* P-3m1 MgO2 (0001)/Fm-3m Au (111) stack: ML-r2SCAN+rVV10 (remark: this method failed a lab check) separation work 0.59 J/m²
* I-4 Ni3P (110)/R-3m RbErO2 (0001) stack: ML-r2SCAN+rVV10 (remark: this method failed a lab check) separation work 0.46 J/m²
* P42/mnm TiO2 (100)/R-3c ScBO3 (10-14) stack: ML-r2SCAN+rVV10 (remark: this method failed a lab check) separation work 1.04 J/m²
* Fm-3m LiBr (100)/P-3m1 BaMg2P2 (0001) stack: ML-r2SCAN+rVV10 (remark: this method failed a lab check) separation work 0.51 J/m²
* Fd-3m LaRh2(110) on R-3m KLaO2(10-14): ML-r2SCAN+rVV10 (remark: this method failed a lab check) separation work 1.37 J/m²
* P63/mmc Ti2AlN(0001) on P-421m BaSe3(100): ML-r2SCAN+rVV10 (remark: this method failed a lab check) separation work 3.95 J/m²
* Im-3m Na (110)/R-3m LaCuO2 (01-12) stack: ML-r2SCAN+rVV10 (remark: this method failed a lab check) separation work 0.52 J/m²
* F-43m TbNiSb (110)/C2/m SrBi2O4 (100) stack: ML-r2SCAN+rVV10 (remark: this method failed a lab check) separation work 0.87 J/m²